Calculated results with some random noise added

Task: estimate the approximate HSE06 hybrid DFT result for C on O's site next to a vacancy of O in HfO2 (Pca21).
Answer: charge-state transition level (0/2-) referenced to the VBM 3.84 eV